Values estimated by a neural network for known or invented materials (not simulated directly).

## Os on InAlAs2(001)
ML-r²SCAN results
interface energy per unit area: 1.8 J m⁻²

## film of VPt2 on germanium (001)
ML-r²SCAN results
interface energy per unit area: 0.5 J m⁻²

## film of HfRh3 on 6H-SiC (0001)
ML-r²SCAN results
interface energy per unit area: 0.9 J m⁻²

## film of ScNi2Ga on silicon (111), with S segregated at the interface
ML-r²SCAN results
interface energy per unit area: -0.5 J m⁻²